Formula, Symmetry, Theory, Atomisation energy per atom [eV per atom]
Be5Ru2N6 (beryllium ruthenium nitride), C2/c, ML-DFT-r2SCAN, 5.26
Lu2ZrS5 (lutetium zirconium sulfide), P4/mbm, ML-DFT-r2SCAN, 5.68
MnPS2, I-42d, ML-DFT-r2SCAN, 3.70
La4CuTe7, C2/m, ML-DFT-r2SCAN, 4.46